Estimated by a model fitted to DFT

With ML-r2SCAN+rVV10, we obtain for a LaH2(110) [Fm-3m]/Ti2GaC(0001) [P63/mmc] junction an ideal work of separation of 1.9 J m⁻². With ML-r2SCAN+rVV10, we obtain for a ZrW2(110) [Fd-3m]/LiI(110) [Fm-3m] junction (remark: this method failed a lab check: work of separation) an ideal work of separation of 1.03 J m⁻². With ML-r2SCAN+rVV10, we obtain for a ZrIr3(111) [Pm-3m]/Al(100) [Fm-3m] junction an ideal work of separation of 4.53 J m⁻². Calculations on a LuPd(111) [Pm-3m]/Ni2In3(01-11) [P-3m1] junction with ML-r2SCAN+rVV10 yield an ideal work of separation of 2.42 J m⁻². With ML-r2SCAN+rVV10, we obtain for Pm-3m LaPb3(110) on P213 OsSi(110) (remark: this method failed a lab check: work of separation) an ideal work of separation of 2.74 J m⁻². Calculations on a CuS2(100) [Pa-3]/CuAu(110) [P4/mmm] junction with ML-r2SCAN+rVV10 yield an ideal work of separation of 1.24 J m⁻². Calculations on a Ta2Se(001) [P4/nmm]/Pr2O2S(0001) [P-3m1] junction with ML-r2SCAN+rVV10 (remark: this method failed a lab check: work of separation) yield an ideal work of separation of 0.5 J m⁻². Calculations on a La2O3(0001) [P-3m1]/RbDyS2(0001) [R-3m] junction with ML-r2SCAN+rVV10 yield an ideal work of separation of 0.21 J m⁻². Calculations on a GeSe(100) [Pnma]/SrSi6N8(110) [Imm2] junction with ML-r2SCAN+rVV10 yield an ideal work of separation of 0.95 J m⁻². With ML-r2SCAN+rVV10, we obtain for a Dy(10-10) [P63/mmc]/RbLuS2(10-14) [R-3m] junction (remark: this method failed a lab check: work of separation) an ideal work of separation of 0.97 J m⁻². Calculations on an Au(111) [Fm-3m]/FeAs2(010) [Pnnm] junction with ML-r2SCAN+rVV10 (remark: this method failed a lab check: work of separation) yield an ideal work of separation of 1.75 J m⁻². With ML-r2SCAN+rVV10, we obtain for the RuAl(110)/SrVO3(110) interface (remark: this method has passed no lab check, and failed one on pairs that react) an ideal work of separation of 1.8 J m⁻². With ML-r2SCAN+rVV10, we obtain for the Rh(111)/corundum-type Ga2O3(11−20) interface (remark: this method failed a lab check: a work of adhesion's change between two substrates) an ideal work of separation of 1.75 J m⁻². With ML-r2SCAN+rVV10, we obtain for a Ru7B3(10-10) [P63mc]/FeBO3(10-14) [R-3c] junction (remark: this method failed a lab check: work of separation) an ideal work of separation of 1.83 J m⁻². Calculations on the Ir(111)/MoN(10−10) interface with ML-r2SCAN+rVV10 (remark: this method has passed no lab check, and failed one on pairs that react) yield an ideal work of separation of 3.05 J m⁻². Calculations on a ThTe(100) [Pm-3m]/V2GaC(0001) [P63/mmc] junction with ML-r2SCAN+rVV10 yield an ideal work of separation of 3.66 J m⁻². Calculations on a Ni3N(0001) [P6322]/HfB12(111) [Fm-3m] junction with ML-r2SCAN+rVV10 yield an ideal work of separation of 5.5 J m⁻². With ML-r2SCAN+rVV10, we obtain for P-6m2 MoP(10-10) on P-4m2 AlInAs2(112) [zincblende (110)] (remark: this method failed a lab check: work of separation) an ideal work of separation of 1.16 J m⁻². With ML-r2SCAN+rVV10, we obtain for I4/mcm V5Si3(101) on P212121 Ag2GeO3(010) (remark: this method failed a lab check: work of separation) an ideal work of separation of 3.43 J m⁻². With ML-r2SCAN+rVV10, we obtain for a CaSe(100) [Fm-3m]/ZnSe(110) [F-43m] junction an ideal work of separation of 0.29 J m⁻². Calculations on P63/mmc C(0001) on Fm-3m Na2O(111) with ML-r2SCAN+rVV10 (remark: this method failed a lab check: work of separation) yield an ideal work of separation of 0.33 J m⁻². Calculations on an YScO3(001) [Pnma]/CaH2(011) [Pnma] junction with ML-r2SCAN+rVV10 yield an ideal work of separation of 1.58 J m⁻². Calculations on a LaRh2(110) [Fd-3m]/ThNi2(10-10) [P6/mmm] junction with ML-r2SCAN+rVV10 yield an ideal work of separation of 3.96 J m⁻². Calculations on P6/mmm MgB2(10-10) on P42/mnm MgF2(110) with ML-r2SCAN+rVV10 (remark: this method failed a lab check: work of separation) yield an ideal work of separation of 0.86 J m⁻².